Machine-learning estimates, not calculations

| Formula | Method | Remark | Ideal work of separation [J m-2] |
|---|---|---|---|
| Pnma Ir2Si(001) on Pm-3m Ca3PN(110) | ML-r2SCAN+rVV10 | this method failed a lab check: work of separation | 2.21 |
| Pca21 cobalt sulfarsenide (010) on I-42m copper cadmium tin sulfide (001) | ML-r2SCAN+rVV10 | - | 0.69 |